Machine-learning estimates, not calculations

[estimated r²SCAN+rVV10] CaCrO4 (101) on a ZnTe (110) substrate: interfacial work of separation = 0.3 J/m^2
[estimated r²SCAN+rVV10] YSb (100) on a SiC (110) [F-43m] substrate (remark: this method failed a lab check: work of separation): interfacial work of separation = 1.9 J/m^2
[estimated r²SCAN+rVV10] Re (10-11) on a Mo5Ge3 (110) substrate: interfacial work of separation = 5.2 J/m^2
[estimated r²SCAN+rVV10] Mg3Sb2 (01-11) on a RbErS2 (0001) substrate: interfacial work of separation = 0.2 J/m^2